Values estimated by a neural network for materials that may not exist.

Ba2CdO3 [Cmc21], at 300 K by ML-r²SCAN -> median speed (heat carriers) 1.93 km/s
Cd$_3$Tc$_2$Cl$_{12}$ [No. 2], at 300 K by ML-r2SCAN+rVV10 -> median speed (heat carriers) 1.60 km/s
LaAs2N3 [P21/m], at 300 K by ML-r²SCAN -> median speed (heat carriers) 2.26 km/s
LaCuB5O10 [Ibam], at 300 K by ML-r²SCAN -> median speed (heat carriers) 3.28 km/s
Mg4ZnSe5 [R3m], at 300 K by ML-r2SCAN+rVV10 -> median speed (heat carriers) 2.23 km/s
ZnCd$_2$Ge$_3$B$_4$Se$_{12}$O$_3$ [No. 2], at 300 K by ML-r²SCAN -> median speed (heat carriers) 1.77 km/s
K$_2$PdH$_4$ [No. 139], at 300 K by ML-r²SCAN -> median speed (heat carriers) 1.89 km/s
Pb$_2$BiTlTe$_2$S$_3$ [No. 59], at 300 K by ML-r2SCAN+rVV10 -> median speed (heat carriers) 1.25 km/s
FeAs$_3$S$_9$ [No. 9], at 300 K by ML-r2SCAN+U -> median speed (heat carriers) 1.62 km/s
Ca$_6$Ag$_2$Te$_3$S$_6$ [No. 2], at 300 K by ML-r2SCAN+rVV10 -> median speed (heat carriers) 1.99 km/s
Sr$_2$SeS [No. 166], at 300 K by ML-r2SCAN+rVV10 -> median speed (heat carriers) 2.24 km/s
SrMgSi$_2$O$_6$ [No. 15], at 300 K by ML-r²SCAN -> median speed (heat carriers) 3.66 km/s
CaIn2I8 [Pc], at 300 K by ML-r2SCAN+rVV10 -> median speed (heat carriers) 1.000 km/s
KBa$_2$F$_5$ [No. 5], at 300 K by ML-r²SCAN -> median speed (heat carriers) 2.04 km/s
HfTeS [No. 12], at 300 K by ML-r2SCAN+rVV10 -> median speed (heat carriers) 1.98 km/s
Mg$_2$BeS$_3$ [No. 9], at 300 K by ML-r²SCAN -> median speed (heat carriers) 3.73 km/s
B3H20C28NO16 [P-4m2], at 300 K by ML-r2SCAN+rVV10 -> median speed (heat carriers) 2.32 km/s
MgZn2Te3 [Cc], at 300 K by ML-r2SCAN+rVV10 -> median speed (heat carriers) 2.00 km/s
GaCl3 [C2/m], at 300 K by ML-r2SCAN+rVV10 -> median speed (heat carriers) 1.63 km/s
cubic sodium magnesium hydride, at 300 K by ML-r²SCAN -> median speed (heat carriers) 4.35 km/s
Na8GeP4 [Fd-3m], at 300 K by ML-r²SCAN -> median speed (heat carriers) 2.61 km/s
PbRuO4 [I41/a], at 300 K by ML-r²SCAN -> median speed (heat carriers) 1.71 km/s
Zr3Sn7O20 [Cmmm], at 300 K by ML-r²SCAN -> median speed (heat carriers) 3.66 km/s
Mg$_5$SeS$_4$ [No. 71], at 300 K by ML-r2SCAN+rVV10 -> median speed (heat carriers) 3.80 km/s
CsLaSe$_2$ [No. 166], at 300 K by ML-r2SCAN+rVV10 -> median speed (heat carriers) 1.58 km/s
CaCu2PdF10 [P42/mcm], at 300 K by ML-r²SCAN -> median speed (heat carriers) 2.31 km/s
potassium yttrium diphosphate (KYP$_2$O$_7$) [No. 63], at 300 K by ML-r²SCAN -> median speed (heat carriers) 2.31 km/s
Ba$_7$Pt(BO$_3$)$_6$ [No. 148], at 300 K by ML-r²SCAN -> median speed (heat carriers) 2.16 km/s
BaNi$_2$S$_4$ [No. 11], at 300 K by ML-r²SCAN -> median speed (heat carriers) 2.38 km/s
Sr2Ca2Cr2SbPS12 [P21/c], at 300 K by ML-r2SCAN+U -> median speed (heat carriers) 2.15 km/s
ZnAl2TeS3 [Cc], at 300 K by ML-r2SCAN+rVV10 -> median speed (heat carriers) 2.66 km/s
RuAsP [P2/m], at 300 K by ML-r²SCAN -> median speed (heat carriers) 3.55 km/s